README: all listed values are machine-learned estimates of what the stated method would give and should not be cited as calculations or measurements. Some random noise has been added.

Note that the estimated DFT (r2SCAN) minimum segregation energy (interface minus semiconductor interior, at the most favourable site) for one Zn atom in an interstitial position at the interface of Cd on SiGe(110) (remark: an idealized interface) is -1.7 eV.
Note on Se on a host lattice site in the interfacial region of Pt2Si/Si(110) (remark: an idealized interface): segregation energy (dopant energy at the best interface site minus that inside the semiconductor) with estimated DFT (r2SCAN) is -2.41 eV.
What does estimated DFT (r2SCAN) give for the bulk-to-interface transfer energy (dopant energy at the best interface site minus that in the semiconductor) of the Be_Si substitutional defect at the interface of Si(110) with an overlayer of YZn3 (relaxed from COD 2106397) (remark: an idealized interface)? -1.85 eV.
Estimated segregation energy (dopant energy at the best interface site minus that inside the semiconductor) for an extra Ag atom between lattice sites at the interface between V (bcc) and Si(110) (remark: an idealized interface) (estimated DFT (r2SCAN)): -1.94 eV.
Next is an interface between YGe and Si(110) containing Al occupying one Si site (remark: an idealized interface), where estimated DFT (r2SCAN) puts the best-site segregation energy (interface minus semiconductor interior) at about -1.04 eV.
Estimated interface segregation energy for WNi4 (relaxed from COD 1523560) on Si(110) with a substitutional B atom at the interface (remark: an idealized interface) (estimated DFT (r2SCAN)): about -1.1 eV.
Here the interface segregation energy (lowest-energy interface site minus semiconductor bulk site) for interstitial Al at the Si(100) face beneath a layer of AuCu3 (relaxed from COD 9013496) (remark: an idealized interface) is given by estimated DFT (r2SCAN) as -2.05 eV.
The entry for the CoSi2/Ge(111) heterointerface hosting Be on a host lattice site (remark: an idealized interface) records the estimated DFT (r2SCAN) segregation energy (dopant energy at the best interface site minus that inside the semiconductor) as -0.1 eV.
If you need the segregation energy (final minus initial energy as the dopant leaves the semiconductor interior for the best interface site) for one Na atom in an interstitial position at the interface of YAs on Si(100) (remark: an idealized interface), estimated DFT (r2SCAN) gives -2.3 eV.
With exchange and correlation described by estimated DFT (r2SCAN), the interface segregation energy for Sn on the Si sublattice at the boundary between Si(110) and a film of ScGe (CrB type) (remark: an idealized interface) is -0.4 eV.
The segregation energy (energy change on moving the dopant from inside the semiconductor to its most stable interface site) for an interstitial Pd atom at the interface of Ge(111) with an overlayer of VSn2 (relaxed from COD 1528218) (remark: an idealized interface), according to estimated DFT (r2SCAN), is -2.0 eV.
The segregation energy (dopant energy at the best interface site minus that inside the semiconductor) for Au (fcc) on Si(110) with one Mg atom in place of a host Si atom at the interface (remark: an idealized interface), according to estimated DFT (r2SCAN), is -3.2 eV.
Estimated interfacial dopant segregation energy for substitutional Ga on the Si site at the boundary between Si(110) and a film of YZn3 (remark: an idealized interface) (estimated DFT (r2SCAN)): -0.8 eV.
Property: interface segregation energy; system: an interface between MgY and SiGe(100) containing the Ta interstitial (remark: an idealized interface); estimated DFT (r2SCAN) value: about -1.5 eV.
The estimated DFT (r2SCAN) energy of segregation (dopant at the optimal interface site minus dopant in the semiconductor) for the Sb_Si substitutional defect in the interfacial region of HfGe2/Si(100) (remark: an idealized interface) is -1.08 eV.
